Surrogate-model predictions

{"formula": "α-Al2O3", "case": "Sn_Al-V_O pair", "xc": "estimated HSE06", "binding energy associated with Sn_Al(-1) + v_O(-2) → Sn_Al–v_O(-3) [eV]": 2.55}
{"formula": "rhombohedral LaAlO3", "sg": "R-3c", "case": "carbon atom occupying an aluminum site next to an iron atom at an interstitial site", "xc": "ML-estimated HSE06", "binding energy of the +1 complex [eV]": 1.6}
{"formula": "wurtzite GaN", "case": "Be_Ga substitution paired with Ga substituting for N", "xc": "ML-HSE06", "energy gain upon Be_Ga(-1) + Ga_N(+2) → Be_Ga–Ga_N(+1) [eV]": 2.63}
{"formula": "zinc-blende GaP", "case": "complex of an I atom occupying a P site and S at a P site", "xc": "ML-HSE06", "binding energy for all-neutral constituents [eV]": 0.12}
{"formula": "HfZrO4", "sg": "Pc", "case": "single Co interstitial paired with the Lu_Hf substitutional defect at nearest-neighbour distance, an ordered alloy", "xc": "ML-predicted HSE06", "reaction energy gain for Lu_Hf(-1) + Co_i(+4) → Lu_Hf–Co_i(+3) [eV]": 0.87}
{"formula": "InGaZnO4", "sg": "P2/m", "case": "La_Ga-Si_Ga pair, an ordered alloy", "xc": "ML-predicted HSE06", "association energy for La_Ga(0) + Si_Ga(+1) → La_Ga–Si_Ga(+1) [eV]": 0.24}
{"formula": "germanium", "case": "zinc atom occupying a germanium site next to a N_i interstitial", "xc": "ML-estimated HSE06", "binding energy (positive if they attract) (between neutral defects) [eV]": 1.35}
{"formula": "4H-SiC", "case": "Si on C's site next to Zn on Si's site", "xc": "surrogate HSE06", "pair binding energy (Si_C(+1) + Zn_Si(0) → Si_C–Zn_Si(+1)) [eV]": 2.13}
{"formula": "2H-AlN", "case": "Ge atom occupying an Al site next to a Mn_Al substitution", "xc": "surrogate HSE06", "binding energy (positive if they attract) (Ge_Al(-1) + Mn_Al(-1) → Ge_Al–Mn_Al(-2)) [eV]": -0.16}
{"formula": "wurtzite ZnO", "case": "Sr substituting for Zn next to O substituting for Zn", "xc": "ML-estimated HSE06", "binding energy at E_F = the conduction band's bottom [eV]": 1.04}
{"formula": "zinc-blende ZnS", "sg": "F-43m", "case": "single Cl atom replacing S directly beside Sn on the Zn sublattice", "xc": "surrogate HSE06", "binding energy when E_F lies at mid-gap [eV]": 0.02}
{"formula": "β-Ga2O3", "sg": "C2/m", "case": "C on Ga's site next to P on O's site", "xc": "estimated HSE06", "pair binding energy (C_Ga(+1) + P_O(+5) → C_Ga–P_O(+6)) [eV]": 0.94}